ML estimates.

Q: What does ML-DFT-r2SCAN give for Pt11ZnZr24 (P2/m)?
A: The bulk modulus B is 140 GPa.

Q: What does an ML model of a dielectric-dependent hybrid + SOC give for a KTaO3/Bi0.5Y0.5ScO3 heterostructure, strained to PrScO3 (001) (remark: this method failed a lab check)?
A: The hole barrier from KTaO3 into Y0.5Bi0.5ScO3 is -0.80 eV.

Task: estimate the ML-r²SCAN with HSE06's shift result for non-crystalline Sn0.63As0.03Te0.34 (remark: a learned potential made the glass; this method failed a lab check).
Answer: estimated Tauc bandgap Eg 0.27 eV

Task: estimate the ML-r²SCAN+rVV10 result for non-crystalline B0.52Si0.48O1.74 (remark: a learned potential made the glass).
Answer: formation energy relative to the pure elements -2.75 eV atom⁻¹

Q: What does ML-r²SCAN, quasi-harmonic to first order give for LaScAl2Ge3 (R3m)?
A: The mean linear thermal expansion coefficient at 300 K from r2SCAN is 10.4 ×10⁻⁶ K⁻¹.

Task: estimate the ML-r²SCAN+rVV10 result for non-crystalline Ga0.17Ge0.17Te0.66 (remark: a learned potential made the glass).
Answer: formation energy relative to the pure elements -0.09 eV atom⁻¹

Q: What does ML-RPBE give for the (110) surface plane of η-carbide Nb3Cr3C?
A: The E_ads(H) from RPBE is -1.00 eV.

Task: estimate the ML-r²SCAN+D3 result for non-crystalline Si0.06As0.2Sb0.13Te0.61 (remark: a learned potential made the glass).
Answer: energy of formation (E_form) 0.06 eV atom⁻¹

Q: What does ML-DFT-r2SCAN give for Hf3Sc2Nb25C30 (C2/m)?
A: The intrinsic resistivity at 300 K is 42.7 μΩ-cm.

Task: estimate the ML-r²SCAN with HSE06's shift result for non-crystalline Si0.17Te0.33Se0.5 (remark: a learned potential made the glass; this method failed a lab check).
Answer: estimated Tauc bandgap Eg 1.05 eV

Task: estimate the ML-r²SCAN+U result for YAgP4O12 (P21/c).
Answer: bulk modulus B 59 GPa

Q: What does ML-r²SCAN with hybrid band edges give for a-Zr0.8Mg0.2O1.1N0.47 deposited on SiGe (remark: a learned potential made the glass; this method failed a lab check)?
A: The conduction-band offset ΔEc (Zr0.8Mg0.2O1.1N0.47 minus SiGe) is 1.13 eV.

Q: What does ML-r²SCAN with HSE06 band edges give for beryllium substituting for boron in BaBi2B4O10 (P21/c) (under the most favorable growth conditions for the defect) (remark: further charges may be stable)?
A: The formation energy (EF = Eg/2) is 0.09 eV.

Task: estimate the ML-vdW-DF3-opt2 result for Hf2Ti4Se6S3 (P-4m2).
Answer: estimated bandgap energy 0.00 eV

Q: What does ML-r²SCANh give for Ac(OH)2Br (P21/m) (remark: without LO-TO splitting)?
A: The maximum zone-center phonon frequency (no LO-TO splitting) is 3775 1/cm.

Q: What does ML-DFT-r2SCAN give for the (100) surface plane of NaSr2LiAs2S8 (P1) (from the bulk band edges)?
A: The E_vac − E_VBM is 5.98 eV.